Properties predicted by machine learning for real and hypothetical materials (not calculations):

* In(001) contact to ML WSSe (Se side down): ML-r²SCAN+rVV10 unrelaxed work of separation 0.4 J/m²
* Ta₃B₂S₃ in No. 156: ML-r²SCAN formation energy -1.0 eV per atom
* BaSrCaH₄Br₂ in No. 129: ML-r²SCAN hole mass 0.6 m_e
* CdZnAl4O8 in F-43m: ML-r²SCAN (remark: without LO-TO splitting) highest zone-center phonon frequency 764 cm⁻¹
* La₂O₃-HfO₂-Ta₂O₅ glass (molar ratio 62.7:30.5:6.8): ML-r²SCAN+rVV10 (remark: a learned potential made the glass) formation energy -3.7 eV/atom
* Ag in No. 225, dilute Se impurity: ML-r²SCAN heat of solution from its element 0.1 eV
* ZrO₂-Al₂O₃ glass (molar ratio 93:7): ML-r²SCAN+rVV10 (remark: a learned potential made the glass) Young's modulus 142 GPa
* V₃W(SO₄)₆ in No. 1: ML-r²SCAN+U estimated band gap 0.8 eV